Source of all values: a machine-learned model estimating the named method's output, not calculations or measurements. Some random noise has been added.

Estimated relaxed work of separation for the TiN(001)/C49-type TiSi2(001) boundary decorated with Zr at 8.4 atoms per nm² (remark: this method has passed no lab check, and failed one on pairs that react) (surrogate r2SCAN+rVV10): 2.5 J/m².
The work of separation for the Pd(001)/polar orthorhombic hafnia-type ZrO2(110) interface after the addition of O impurities at 9.0e14 cm⁻² (remark: this method failed a lab check: a work of adhesion's change between two substrates), according to surrogate r2SCAN+rVV10, is about 1.40 J/m².
If surrogate r2SCAN is used for the Ti(0001)/WC-ended W2C(110) (ζ-Fe2N structure) interface with F at an areal density of 8.8 nm^-2 (remark: not checked against measurements), the resulting relaxed separation work (lower of the values for leaving the impurity on the film or on the substrate) is about 3.0 J/m².
Density functional theory with surrogate r2SCAN puts the relaxed work of separation (cost per unit area of detaching the film, with the impurity on the more favourable face) for the Pd(001)/corundum-type Al2O3(11-20) interface with B at an areal density of 12.6 nm^-2 (remark: not checked against measurements) at about 0.7 J/m2.
